ML estimates for possibly hypothetical materials (not simulated directly)

Q: What does an ML model of a dielectric-dependent hybrid + SOC give for the interface of La$_{0.5}$Bi$_{0.5}$InO$_3$ with KNbO$_3$ on a (001) AgTa$_{0.25}$Nb$_{0.75}$O$_3$ substrate (remark: this method failed a lab check)?
A: The hole barrier from the first layer into the second is 0.81 eV.

Task: estimate the ML-r²SCAN and r²SCAN+rVV10 result for tantalum oxydichloride in C2.
Answer: electronic permittivity 4.83

Task: estimate the ML-r²SCAN+rVV10 result for sodium lithium tin bromide (Na$_7$LiSn$_2$Br$_{12}$) in R3c.
Answer: electron effective mass 1.11 electron masses

Q: What does ML-r²SCAN+rVV10 give for melt-quenched amorphous Si$_{0.73}$B$_{0.16}$Al$_{0.11}$O$_x$ (remark: a learned potential made the glass)?
A: The Young's modulus is 61 GPa.

Q: What does ML-r²SCAN+rVV10 give for amorphous Ge15Sb21Se64 (remark: a learned potential made the glass)?
A: The Young's modulus is 16.5 GPa.

Q: What does ML-hybrid DFT (HSE06) give for Mg$_2$SSe in P-6m2?
A: The estimated band gap is 3.28 eV.

Task: estimate the ML-r²SCAN+D3 result for melt-quenched amorphous Ga–Ge–As–Te–S (11 at.% Ga, 10 at.% Ge, 23 at.% As, 16 at.% Te and 40 at.% S) (remark: a learned potential made the glass).
Answer: formation energy -0.20 eV/atom

Task: estimate the ML-RPBE result for a (001)-oriented surface of niobium tantalum boride (NbTaB$_3$) in Cmcm.
Answer: adsorption energy of OH by RPBE -1.28 eV

Q: What does ML-r²SCAN+rVV10 give for the interface between Pt (111) and Mo-terminated Mo$_3$Si (110) (A15 structure) (remark: this method failed a lab check)?
A: The work of separation is 5.15 J/m².

Q: What does ML-DFT (r2SCAN) give for intermetallic Sc$_3$MgGa$_2$ in P4/mmm?
A: The bulk modulus is 71 GPa.

Q: What does ML-r²SCAN and r²SCAN+rVV10 give for thallium cadmium telluride (Tl$_2$CdTe$_2$) in P2$_1$/c?
A: The static dielectric constant is 27.4.

Q: What does ML-r²SCAN+rVV10 give for V$_3$Hf$_7$CaCsSe$_2$S$_{13}$ in P4mm?
A: The formation energy is -1.70 eV per atom.

Q: What does ML-hybrid DFT (HSE06) give for CuNaKAsSe$_4$ in I-4?
A: The electronic permittivity is 6.12.

Q: What does ML-G0W0 with spin-orbit coupling give for nickel platinum sulfide (NiPt$_3$S$_4$) in P4$_2$/m?
A: The estimated band gap is 0.81 eV.

Q: What does ML-DFT (r2SCAN) give for SbNbO4 in Pnna?
A: The electron effective mass is 1.98 electron masses.

Task: estimate the ML-DFT (r2SCAN) result for the (010) surface of GdAs3O6 in Pc.
Answer: ionization energy 6.12 eV

Q: What does ML-DFT (r2SCAN) give for C$_4$H$_{10}$N$_{16}$O$_8$ in P-1?
A: The mean linear thermal expansion at 300 K is 23.8 ppm/K.

Q: What does an ML model of a dielectric-dependent hybrid + SOC give for the interface of KTaO$_3$ with Ba$_{0.5}$Sr$_{0.5}$Zr$_{0.25}$Ti$_{0.75}$O$_3$ on a (001) GdScO$_3$ substrate (remark: this method failed a lab check)?
A: The electron barrier from the first layer into the second is -0.06 eV.

Q: What does ML-DFT (r2SCAN) give for the (10-10) beryllium selenide surface in P6$_3$mc?
A: The surface energy is 0.52 J/m².

Q: What does ML-r²SCAN+rVV10 give for TiTeO3Cl2 in P21/m?
A: The hole mass is 2.47 m_e.

Task: estimate the ML-DFT (r2SCAN) result for a single Li ↔ Pd site swap in intermetallic Li$_2$PdGa in F-43m (charge: 0).
Answer: energy to exchange two nearby atoms 0.54 eV

Task: estimate the ML-DFT (r2SCAN) result for intermetallic Y$_2$Au$_3$Al$_4$Sn in P6$_3$/mmc.
Answer: formation energy -0.69 eV per atom

Q: What does ML-r²SCAN+rVV10 give for melt-quenched amorphous Ge–Si–Se (56 at.% Ge, 19 at.% Si and 25 at.% Se) (remark: a learned potential made the glass)?
A: The density is 4.54 g/cm³.

Task: estimate the ML model of a dielectric-dependent hybrid + SOC result for the interface of La$_{0.5}$Y$_{0.5}$Al$_{0.25}$Sc$_{0.75}$O$_3$ with KTaO$_3$ on a (001) PbSn$_{0.5}$Ti$_{0.5}$O$_3$ substrate (remark: this method failed a lab check).
Answer: electron barrier from the first layer into the second -2.68 eV

Q: What does ML-DFT (r2SCAN) give for Cu and Y on each other's sites in Y2Ti2Cu2O in I4/mmm (charge: 0)?
A: The energy to exchange two nearby atoms is 3.57 eV.

Q: What does ML-DFT (r2SCAN) give for a film of Ca$_2$In on InGaAs$_2$ (110)?
A: The interface energy is -1.04 J/m².

Q: What does ML-DFT (r2SCAN) give for MoCrLa$_3$O$_6$S$_3$ in P6$_3$/m (remark: without LO-TO splitting)?
A: The highest zone-center phonon is 742 cm⁻¹.

Task: estimate the ML-r²SCAN+rVV10 result for melt-quenched amorphous Zr$_{0.6}$Al$_{0.27}$Sn$_{0.13}$O$_x$ (remark: a learned potential made the glass).
Answer: Young's modulus 142 GPa

Q: What does ML-DFT (r2SCAN) give for the (110) intermetallic Rh$_2$GaAl surface in Fm-3m?
A: The surface energy is 1.63 J/m².

Task: estimate the ML-r²SCAN+rVV10 with HSE06 band edges result for P-3m1 ZrS2(0001) on Pnma LaYO3(001).
Answer: valence offset (film less substrate) -0.13 eV

Task: estimate the ML-r²SCAN+D3 result for amorphous Si20Sb10Se70 (remark: a learned potential made the glass).
Answer: estimated gap without tail states 1.90 eV

Q: What does ML-DFT (r2SCAN) give for the (100) cadmium aluminum oxide surface in Fd-3m?
A: The ionization energy is 5.78 eV.